Neural-network predictions for known or invented materials (not simulated directly)

(110)-oriented Cr3Ba7S2 surface (space group Cmmm) | ML-r2SCAN | workfunction: 2.30 eV